Rough figures, taken from calculations and perturbed at random

| Crystal | System | Theory | Remark | Result |
|---|---|---|---|---|
| bulk 2H-MoS2 | first-neighbour pair formed by Nb substituting for Mo and the S vacancy | approximate HSE06 | - | transition level below conduction band (0/-1) 1.4 eV |
| ZB GaAs | N_As-Te_As pair | approximate HSE06 | the host may rearrange around N_As–Te_As(-1); at or just beyond a band edge in HSE06 | +1/-1 thermodynamic level below the CBM -0.61 eV |
| zinc-blende SiGe | interstitial fluorine next to interstitial fluorine, an ordered alloy | approximate HSE06 | F_i–F_i(0) can rearrange into a lower defect; at or just beyond a band edge in HSE06 | transition level below conduction band (0/-2) -0.08 eV |
| monoclinic ZrO2 | first-neighbour pair formed by Al occupying one Zr site and Ta on the Zr sublattice | approximate HSE06 | - | charge transition level (+1/0) below the conduction band minimum 4.9 eV |